A fitted model's guesses for possibly hypothetical materials (not calculations).

ML-r2SCAN+rVV10 with HSE06 band edges run on Fm-3m NaBr(110) on P63/mmc SrCuAs(11-20), fit 2 finished: Ev(NaBr) - Ev(SrCuAs) = -4.36 eV
ML-r2SCAN+rVV10 with HSE06 band edges run on Nb₂CS₂–1L-WSSe (S side down) interface (remark: this method failed a lab check) finished: n-type barrier height = 1.51 eV
ML-r2SCAN+rVV10 run on Ca₃Se₂S (P6₃/mmc, hexagonal) finished: elastic shear modulus = 37.4 GPa
ML-r2SCAN with HSE06 band edges run on ErH₂/InP(100) stack (remark: this method failed a lab check; 4f levels left out) finished: n-type barrier height = 0.05 eV